Estimates, from a fitted model

Each compound, then its ML-estimated Debye temperature [K]
Gd₃S₇W = 272
La₅CuSn₃ (P6₃/mcm) = 190
AsIrMg (Pnma) = 274
BaBi2 = 142
ZrNi₂Sb = 294
CoFeGaV (Fm3̄m) = 457
PH₄As₄O₆F (P6/mmm) = 242
Pr₂Ni₂Bi₀.₃Cd₀.₇ = 210
Ce₉Pd₂₆As₁₂ = 210
Ca₂MnCu₂As₂O₂ = 273
Ca₀.₈₅As₁₂Fe₀.₈Co₃.₂ = 384
Hf₂Fe₁₂As₇ = 343
Y₆P₅ = 381
NaDySe₂O₇ = 336
TmSi₃Mo = 434
Eu₅In₄AsSb₄ (P4nc) = 184